Predictions of a model fitted to DFT for possibly hypothetical materials (not first-principles results)

Calculations on Cr4Si3 in Pna21 with ML-HSE06 hybrid DFT yield an estimated band gap of 0.00 eV. Calculations on glassy ZrO2–HfO2–BaO (54 mol% ZrO2, 40 mol% HfO2, 6 mol% BaO) with ML-r2SCAN+rVV10 (remark: a learned potential made the glass) yield a density of 7.01 g/cm³. Calculations on glassy ZnO-Ga2O3-WO3 (molar ratio 83.6:5.8:10.6) with ML-r2SCAN+rVV10 (remark: a learned potential made the glass) yield a Young's modulus of 84 GPa. Calculations on Ca4Y2Sb3O2 in Cc with ML-r2SCAN+rVV10 yield an estimated band gap of 0.00 eV.